Surrogate-model predictions

ML-predicted HSE06 run on anatase TiO2, carbon in place of one oxygen atom beside a Be_Ti substitution finished: binding energy for E_F pinned at the host's own trapped hole's level = 1.46 eV